compound; space group; method; r2SCAN band gap with spin-orbit coupling [eV]
C₈H₁₂AgF₂N₆O₆; P-1, triclinic; ML-r2SCAN+SOC; 2.6
beryllium fluoride; C2/m, monoclinic; ML-r2SCAN+SOC; 8.4